Machine-learning estimates, not calculations

1. hexagonal Pt2Ge (11-21) grown on orthorhombic Ca2SnO4 (010): ML-predicted r2SCAN+rVV10 (remark: this method failed a lab check: work of separation) interface separation energy 1.8 J m-2
2. orthorhombic Ag3Sn (001) grown on cubic La (100): ML-predicted r2SCAN+rVV10 interface separation energy 2.2 J m-2
3. tetragonal Ni2B (101) grown on rhombohedral SrZrN2 (10-14): ML-predicted r2SCAN+rVV10 (remark: this method failed a lab check: work of separation) interface separation energy 2.4 J m-2
4. hexagonal Ru2B3 (10-11) grown on orthorhombic Nb2C (100): ML-predicted r2SCAN+rVV10 interface separation energy 4.1 J m-2
5. orthorhombic Ag3Sn (001) grown on D022 NbGa3 (001): ML-predicted r2SCAN+rVV10 interface separation energy 2 J m-2
6. hexagonal TaB2 (10-11) grown on hexagonal PtSb (10-11): ML-predicted r2SCAN+rVV10 interface separation energy 2.4 J m-2
7. tetragonal Cu2ZnGeS4 (110) grown on spinel MgSc2S4 (110): ML-predicted r2SCAN+rVV10 interface separation energy 1.4 J m-2
8. hexagonal WC (10-11) grown on bcc Na (111): ML-predicted r2SCAN+rVV10 interface separation energy 1.3 J m-2
9. cubic MgPd (111) grown on cubic Ni3Ge (111): ML-predicted r2SCAN+rVV10 interface separation energy 3 J m-2
10. Fm-3m RaF2(111) on P21/m PbTi3O7(001): ML-predicted r2SCAN+rVV10 interface separation energy 1.7 J m-2
11. tetragonal Bi2O2Te (103) grown on cubic TlBr (110): ML-predicted r2SCAN+rVV10 interface separation energy 0.4 J m-2
12. Pm-3m CuAu3(110) on R-3m CdCl2(0001): ML-predicted r2SCAN+rVV10 (remark: this method failed a lab check: work of separation) interface separation energy 0.4 J m-2
13. P63/mmc Tb(0001) on R-3m MoB2(10-14): ML-predicted r2SCAN+rVV10 interface separation energy 3.9 J m-2
14. cubic K2SnCl6 (111) grown on trigonal BaZnO2 (10-10): ML-predicted r2SCAN+rVV10 interface separation energy 0.6 J m-2
15. fcc Th (111) grown on oP10-CrB4 (001): ML-predicted r2SCAN+rVV10 interface separation energy 3.4 J m-2
16. bcc Li (100) grown on rhombohedral RbHoO2 (10-11): ML-predicted r2SCAN+rVV10 (remark: this method failed a lab check: work of separation) interface separation energy 0.9 J m-2
17. tetragonal V8N (100) grown on cubic Nb3Ge (110): ML-predicted r2SCAN+rVV10 interface separation energy 4.9 J m-2
18. rhombohedral LaCuO3 (11-20) grown on orthorhombic BaB2Se6 (001): ML-predicted r2SCAN+rVV10 (remark: this method failed a lab check: work of separation) interface separation energy 0.7 J m-2
19. tetragonal MnGa (001) grown on C15 MgCu2 (111): ML-predicted r2SCAN+rVV10 interface separation energy 3 J m-2
20. tetragonal Cr5B3 (001) grown on cubic Cu3VS4 (100): ML-predicted r2SCAN+rVV10 (remark: this method failed a lab check: work of separation) interface separation energy 3.1 J m-2
21. RuAl (110) bonded to Ti-ended 312 MAX-structured Ti3AlC2 (0001): ML-predicted r2SCAN+rVV10 (remark: this method has passed no lab check, and failed one on pairs that react) work of interfacial separation per unit area 4.9 J m-2
22. I-42m Ag2ZnSnS4(001) on Pmc21 InGaN2(010) [wurtzite (10-10)]: ML-predicted r2SCAN+rVV10 interface separation energy 1 J m-2
23. WC-type MoP (10-10) grown on tetragonal Zr2Ni (110): ML-predicted r2SCAN+rVV10 interface separation energy 4 J m-2
24. tetragonal MoSi2 (001) grown on hexagonal Pt2Ge (10-10): ML-predicted r2SCAN+rVV10 interface separation energy 3.6 J m-2